Machine-learning estimates, not calculations

With ML-predicted r2SCAN+rVV10, we obtain for Cu2GeTe3(010) with a TaC(100) overlayer a separation work of 0.86 J/m2.